Surrogate-model predictions

Q: What does surrogate HSE06 give for Zr on Hf's site next to interstitial vanadium (V, which isn't a vacancy) in monoclinic HfO2 (P21/c) (remark: shallow levels aren't counted)?
A: The transition level ε(2+/1+) measured from the VBM is 3.25 eV.

Task: estimate the ML-predicted HSE06 result for a vacant silicon site neighboring carbon-site manganese in 4H-CSi (remark: shallow levels aren't counted).
Answer: transition level ε(0/1-) measured from the VBM 1.6 eV

Task: estimate the surrogate HSE06 result for aluminum-site scandium neighboring aluminum-site arsenic in wurtzite AlN (P63mc, #186) (remark: shallow levels aren't counted).
Answer: transition level ε(1+/0) measured from the VBM 3.07 eV

Q: What does estimated HSE06 give for manganese at an interstitial site neighboring a vacant gallium site in monoclinic GaInO4Zn (P2/m, #10) (ordered alloy structure) (remark: shallow levels aren't counted)?
A: The transition level ε(0/1-) measured from the VBM is 2.14 eV.

Q: What does estimated HSE06 give for hafnium-site calcium neighboring oxygen-site carbon in monoclinic ordered Hf0.5Zr0.5O2 (Pc, #7) (ordered alloy structure) (remark: shallow levels aren't counted)?
A: The transition level ε(0/1-) measured from the VBM is 3.51 eV.

Task: estimate the ML-HSE06 result for O on N's site next to Zr on B's site in BN (F-43m) (remark: shallow levels aren't counted).
Answer: transition level ε(1+/0) measured from the VBM 3.78 eV

Q: What does surrogate HSE06 give for indium-site yttrium neighboring oxygen-site sulfur in bixbyite In2O3 (remark: shallow levels aren't counted)?
A: The transition level ε(2+/0) measured from the VBM is 1.65 eV.

Q: What does surrogate HSE06 give for oxygen-site phosphorus neighboring silicon-site molybdenum in orthorhombic N2OSi2 (Cmc21, #36) (remark: shallow levels aren't counted)?
A: The transition level ε(1-/2-) measured from the VBM is 5.76 eV.

Task: estimate the estimated HSE06 result for Al on Zr's site next to Sn on Zr's site in monoclinic ZrO2 (P21/c) (remark: shallow levels aren't counted).
Answer: transition level ε(1+/0) measured from the VBM 0.67 eV

Q: What does ML-estimated HSE06 give for gallium-site scandium neighboring gallium-site calcium in β-Ga2O3 (C2/m, #12) (remark: shallow levels aren't counted)?
A: The transition level ε(0/1-) measured from the VBM is 0.81 eV.

Task: estimate the surrogate HSE06 result for hydrogen at an interstitial site neighboring lanthanum-site antimony in rhombohedral AlLaO3 (remark: shallow levels aren't counted).
Answer: transition level ε(1+/1-) measured from the VBM 4.04 eV

Task: estimate the surrogate HSE06 result for silicon-site zirconium neighboring oxygen-site phosphorus in quartz (O2Si) (P3221, #154) (remark: shallow levels aren't counted).
Answer: transition level ε(2+/1+) measured from the VBM 1.72 eV

Q: What does estimated HSE06 give for beryllium at an interstitial site neighboring gallium-site tin in wurtzite GaN (remark: shallow levels aren't counted)?
A: The transition level ε(3+/1+) measured from the VBM is 2.64 eV.

Task: estimate the estimated HSE06 result for sulfur-site oxygen neighboring sulfur-site nitrogen in zinc-blende SZn (remark: shallow levels aren't counted).
Answer: transition level ε(1+/0) measured from the VBM 0.17 eV

Task: estimate the ML-HSE06 result for copper at an interstitial site neighboring cobalt at an interstitial site in anatase O2Ti (I41/amd, #141) (remark: shallow levels aren't counted).
Answer: transition level ε(5+/4+) measured from the VBM 1.27 eV

Task: estimate the ML-estimated HSE06 result for Se on As's site next to Sn on Ga's site in zinc-blende GaAs (F-43m) (remark: shallow levels aren't counted).
Answer: transition level ε(2+/0) measured from the VBM 1.03 eV

Task: estimate the ML-HSE06 result for a vacant fluorine site neighboring calcium-site phosphorus in cubic CaF2 (Fm-3m, #225) (remark: shallow levels aren't counted).
Answer: transition level ε(1-/2-) measured from the VBM 7.31 eV